## Fm-3m Li2Te(110) on Pm-3m KHgF3(100)
ML-r2SCAN+rVV10 results
remark: this method failed a lab check
interface separation energy: 1.8 J/m2